Learned estimates of DFT results (not first-principles results).

orthorhombic Nb5B6 (010) on orthorhombic strontium zinc oxide (101) was studied in ML-r2SCAN+rVV10, where its potential step due to the interface dipole equals 2.2 eV.

t-ZrO2 (101) on cubic indium antimonide (111)A was studied in ML-r2SCAN+rVV10, where its potential step due to the interface dipole equals -0.3 eV.

Within ML-r2SCAN+rVV10, hexagonal hafnium (10-11) on orthorhombic SrSi6N8 (010) is found to have a potential step due to the interface dipole of -0.3 eV.

Within ML-r2SCAN+rVV10, rhombohedral KNdS2 (0001) on tetragonal SrAu2O4 (110) is found to have a potential step due to the interface dipole of -3.2 eV.

tetragonal bismuth oxyiodide (001) on orthorhombic Si2CN4 (100) was studied in ML-r2SCAN+rVV10, where its potential step due to the interface dipole equals -0.8 eV.

cubic potassium oxide (111) on tetragonal strontium disulfide (001), lattice match 2 was studied in ML-r2SCAN+rVV10, where its potential step due to the interface dipole equals -2.4 eV.

Within ML-r2SCAN+rVV10, cubic titanium nitride (100) on rhombohedral KYS2 (10-11) is found to have a potential step due to the interface dipole of 0.5 eV.

Cmcm CrB(111) on P42/mmc PtS(112) was studied in ML-r2SCAN+rVV10, where its potential step due to the interface dipole equals -0.1 eV.

matlockite-type calcium hydride bromide (001) on hexagonal molybdenum diselenide (0001) was studied in ML-r2SCAN+rVV10, where its potential step due to the interface dipole equals 0.0 eV.

Within ML-r2SCAN+rVV10, antiferroelectric lead zirconate (011) on rhombohedral lithium niobate (11-20) is found to have a potential step due to the interface dipole of -0.3 eV.

face-centered cubic lead (111) on orthorhombic Ca3VN3 (010) was studied in ML-r2SCAN+rVV10, where its potential step due to the interface dipole equals 1.9 eV.

cubic SrPd2 (111) on trigonal BaMg2Bi2 (0001) was studied in ML-r2SCAN+rVV10, where its potential step due to the interface dipole equals -0.6 eV.